Estimates, from a fitted model

Each compound, then its ML-estimated refractive index
RuGdSBr$_{4}$ = 2.3
VCa$_{2}$HO$_{5}$ = 1.8
RbMo2.39Ta0.61Se3 (P63/m, hexagonal) = 3.0
Rb3CoCl6 = 1.6
cubic HBr$_{0.02}$Cl$_{0.98}$ (Fm$\bar{3}$m) = 1.5
SnSc$_{4}$O$_{7}$ = 2.2
Li$_{2}$BH$_{4}$ClO$_{4}$ = 1.5
Fe3As4H12Cs2O16 = 1.7
cubic N$_{2}$Br$_{8}$SeCl$_{6}$ (Fm$\bar{3}$m) = 2.2
NH4PdF3 = 1.6
P4H4BrNO6 = 1.7
CaHAsO4 = 1.7
Mn$_{2}$Cs$_{2}$Se$_{3}$O$_{12}$ = 1.7
GaH$_{2}$BaO$_{2}$Br$_{3}$ = 1.8
CaMg$_{0.98}$Fe$_{0.02}$GeO$_{4}$ = 1.7
BaGe$_{2}$H$_{2}$O$_{4}$ = 1.9
Cs$_{0.8}$Tl$_{1.2}$SnCl$_{6}$ = 1.8
Hf$_{0.72}$Y$_{0.28}$Se$_{1.9}$ = 3.3
WHgMgS$_{5}$ = 2.6
cubic N$_{2}$H$_{8}$PtBr$_{6}$ (Fm$\bar{3}$m) = 2.0
Li3Zn2Sb4AsO12 = 1.9
LiAg(CN)2 = 1.7
Al2SiO4.09F1.86H0.14 = 1.6
K$_{2}$Ge$_{2}$Cr$_{3}$O$_{12}$ = 1.9
FeSb$_{2}$NCl$_{14}$ = 1.9
BeCs$_{3}$Cl$_{5}$ = 1.6
Li0.98Sc0.9Zr0.02O2 = 1.9
Sr$_{0.4}$Ni$_{0.6}$F$_{2}$ = 1.5
Ni$_{2}$Cs$_{2}$Se$_{3}$O$_{12}$ = 1.7
Li4.51Ga0.49TeO6 = 1.8
PrO$_{3}$Cl$_{3}$ = 1.8
Ba$_{0.6}$Sr$_{0.4}$H$_{2}$ = 2.0